A fitted model's guesses:

Task: estimate the ML-HSE06 with spin-orbit coupling where it matters, over all directions result for CdThAsN in R-3m.
Answer: mean electron effective mass 0.39 electron masses

Task: estimate the ML-r²SCAN+rVV10 result for a-S0.51Te0.25Sb0.21Si0.03 (remark: a learned potential made the glass).
Answer: Young's modulus 18.7 GPa

Task: estimate the ML-r²SCAN+rVV10 result for Hf(0001) (P63/mmc) covered by ZnS(110) (F-43m) (remark: this method failed a lab check).
Answer: work of separation 2.55 J/m²

Q: What does ML-r²SCAN+rVV10 with HSE06 band edges give for P-3m1 MgCl2(0001) on Pnma GdScO3(100) (remark: 4f levels left out)?
A: The valence offset (film less substrate) is -2.35 eV.

Task: estimate the ML-r2SCAN result for ZnTc2Zr3 in P4/mmm.
Answer: resistivity at 300 K 20.3 μΩ cm

Task: estimate the ML-r²SCAN with HSE06 band edges result for a strontium vacancy (V(Sr)) in MnSr2OS3 in P1 (in the growth that favours it most) (remark: further charges may be stable).
Answer: formation energy with Fermi level in mid gap 2.17 eV

Task: estimate the ML-r²SCAN+rVV10 with HSE06 band edges result for HfGeO4(112) with a CuZn(110) overlayer.
Answer: electron barrier 2.77 eV

Q: What does ML-HSE06 give for the (100) V3YO9 surface in C2/c (from the bulk band edges)?
A: The ionization potential is 9.22 eV.

Task: estimate the ML-r²SCAN+rVV10 result for the (010) surface of C7H5NO3S in P21/c.
Answer: ionization potential 6.00 eV

Q: What does ML-r2SCAN give for the ScPd2Ga–6H-SiC(0001) interface?
A: The interface energy is 1.45 J/m².

Q: What does ML-r²SCAN+rVV10 give for monolayer WSSe (S side down) contacted by Cu3Au(111)?
A: The unrelaxed work of separation is 0.72 J/m².

Q: What does ML-HSE06 with spin–orbit coupling give for the AlGaSb (Al fraction 0.8125)/In0.375Al0.625As0.125P0.875 heterojunction, pseudomorphic on Ge(110) (remark: this method failed a lab check)?
A: The hole barrier from the first layer into the second is 1.54 eV.

Task: estimate the ML-HSE06 result for CaTe2O5 in Pbcn.
Answer: estimated band gap 3.96 eV

Task: estimate the ML-HSE06 result for substitutional potassium on the mercury site (K(Hg)) in TiHg2O4 in Cmmm (remark: further charges may be stable).
Answer: transition level above valence band (0/-1) 0.42 eV

Task: estimate the ML-HSE06 result for Tl2GeTe2Se in Cmc21.
Answer: estimated band gap 0.84 eV

Task: estimate the ML-r2SCAN result for CsSbBrF3 in P-1.
Answer: bulk modulus 13.4 GPa